ML estimates for known or invented materials (not simulated directly).

With an ML model of a dielectric-dependent hybrid + spin-orbit coupling, we obtain for the Sr0.5Ca0.5Hf0.5Sn0.5O3/SrZr0.25Ti0.75O3 interface, (001) orientation, at the in-plane lattice constant of BiAl0.5Sc0.5O3 (remark: this method failed a lab check) a conduction band offset ΔEc (positive if lower in Sr0.5Ca0.5Hf0.5Sn0.5O3) of -2.5 eV.
Calculations on the Hg0.3125Zn0.625Cd0.0625S0.625Se0.375/GaAsP (43.75% P) interface, (001) orientation, at the in-plane lattice constant of In0.25Ga0.75P with ML-HSE06 + spin-orbit coupling (remark: this method failed a lab check) yield a conduction band offset ΔEc (positive if lower in Hg0.3125Zn0.625Cd0.0625S0.625Se0.375) of 0.9 eV.
Calculations on a film of tetragonal AlInAs2(112) [zincblende (110)] on tetragonal lanthanum oxytelluride (102), coincidence cell 2 with ML-r2SCAN+rVV10 with HSE06 band edges yield a valence band offset ΔEv (positive if lower in La2O2Te) of -0.3 eV.
With ML-r²SCAN, we obtain for Mg3PtAs4P8 (space group P-4) an E_f of -0.3 eV/atom.
Calculations on the (21-31) surface of Cu5NiSc6O13 (space group P-6m2) with an ML model of the study of adsorption in HSE06 (starting from r2SCAN's structures) yield an adsorption energy E_ads of S at the HSE06 level of -0.3 eV.
With ML-r²SCAN, we obtain for a-LaPOxNy (La:P = 60:40, O:N = 87:13) (remark: a learned potential made the glass) an ε(0) of 17.
Calculations on hafnium oxide with a Nb3Mo metal gate with ML-r²SCAN (remark: a learned potential made the glass) yield a work of separation with slabs frozen at the interface geometry of 3.0 J/m^2.
With ML-r²SCAN, we obtain for TiC4O6 (space group P42/mnm) (remark: without LO-TO splitting) a highest phonon wavenumber at q = 0 (without LO–TO splitting) of 2012 cm-1.
Calculations on Zr on Sc's site in ScF3 (space group R-3c) with ML-HSE (remark: further charges may be stable) yield a (+1/0) thermodynamic transition level above the valence band edge of 7.8 eV.
Calculations on the cubic magnesium sulfide (100)/orthorhombic antiperovskite Sr3SiO(010) interface with ML-r2SCAN+rVV10 (remark: this method failed a lab check) yield a work of separation W_sep of 0.8 J/m^2.
Calculations on a zirconium silicon telluride contact to lead iodide monolayer with ML-r2SCAN+rVV10 with HSE06 band edges (remark: this method failed a lab check) yield an Ec − EF at the interface of 0.7 eV.
With ML-HSE, we obtain for the (110) surface plane of zinc tantalum nitride Zn2TaN3 (space group Cmc21) (from the bulk band edges) an ionization potential (IP) of 6.1 eV.
With ML-r2SCAN+rVV10 with HSE06 band edges, we obtain for Sb replacing Se in Sr2Ge2Se5 (space group P21/c) (at the defect's most favorable μ limit) (remark: further charges may be stable) an energy of defect formation with the Fermi level at the gap centre of 1.3 eV.
Calculations on the zinc telluride/HgZnSe (62.5% Hg) interface, (001) orientation, at the in-plane lattice constant of ZnS0.0625Te0.9375 with ML-HSE06 + spin-orbit coupling (remark: this method failed a lab check) yield a valence band offset ΔEv (positive if lower in Hg0.625Zn0.375Se) of 0.4 eV.
Calculations on a film of cubic aluminum phosphide (100) on hexagonal molybdenum ditelluride (0001) with ML-r2SCAN+rVV10 with HSE06 band edges yield a valence band offset ΔEv (positive if lower in MoTe2) of -0.1 eV.
Calculations on the yttrium thorium tin selenide Y2Th4SnSe12 (space group P-1) with ML-r2SCAN+rVV10 yield an estimated electronic band gap of 1.5 eV.
With ML-r²SCAN, we obtain for Y2AgSi3 (space group P6/mmm) a bulk modulus K of 98 GPa.
Calculations on P63/mmc Tc(0001) on F-43m InP(110) with ML-r2SCAN+rVV10 (remark: this method failed a lab check) yield a work of separation W_sep of 2.6 J/m^2.
With ML-r²SCAN, we obtain for Sm2B4O9 (space group P-1) (remark: 4f levels left out) an estimated electronic band gap of 6.0 eV.
With ML-r2SCAN with HSE06 band edges, we obtain for Mg on Ga's site in AgHg2GaS4 (space group I-42m) (remark: further charges may be stable) an acceptor ionization energy (0/-1) of 0.1 eV.
Calculations on Bi9Si6O26 (space group P1) with ML-HSE yield an estimated electronic band gap of 1.3 eV.
With ML-r²SCAN, we obtain for the copper tin telluride Cu3SnTe4 (space group Pmn21) a modulus of rigidity (G) of 19 GPa.
Calculations on the (111) surface plane of YAgZnIn intermetallic (space group F-43m) with an ML model of the study of adsorption in HSE06+D4 (starting from r2SCAN's structures) yield an adsorption energy ΔE_H calculated with HSE06+D4 of -0.4 eV.
Calculations on InSiAs (space group Imm2) (absolute temperature 300 K) with ML-r2SCAN+rVV10 yield a phonon thermal conductivity of the isotopically pure crystal of 20 W/m-K.